Au₂Zr₃ (P4/mmm) was studied in ML-r²SCAN, where its bare plasma frequency ωpl equals 4.0 eV.

the (241) Al₂Ni₁₃O₁₆ surface (C2/m) was studied in ML-r²SCAN, where its VBM depth below vacuum equals 4.8 eV.

Within ML-r²SCAN, Mo₂Ga₅Zn₃AlTa (P4/mmm) is found to have a bare plasma frequency ωpl of 3.5 eV.

Within ML-PBEsol, Mo₅Zr₆Hf₉C₂₀ (Pbam) is found to have a room-temperature resistivity of 65 micro-ohm cm.

the β-Al₀.₂₅In₀.₅Ga₁.₂₅O₃/β-(InₓGa₁₋ₓ)₂O₃ (x = 0.25) heterojunction on β-Al₀.₂₅In₀.₂₅Ga₁.₅O₃(010) was studied in an ML model of a dielectric-dependent hybrid + spin-orbit coupling (remark: this method failed a lab check), where its conduction-band offset (β-In₀.₅Ga₁.₅O₃ minus β-Al₀.₂₅In₀.₅Ga₁.₂₅O₃) equals -0.2 eV.

Within ML-r²SCAN, the (001) AgZn₃CaCs₆F₁₉ surface (P2₁/m) (from the bulk band edges) is found to have a VBM depth below vacuum of 6.7 eV.

Os₃W deposited on a-ZrO₂ was studied in ML-r²SCAN (remark: a learned potential made the glass), where its rigid work of separation equals 2.6 J/m².

Within ML-r2SCAN+rVV10, Mg₃Na₂F₈ (C2/m) is found to have an effective mass (holes) of 12 m0.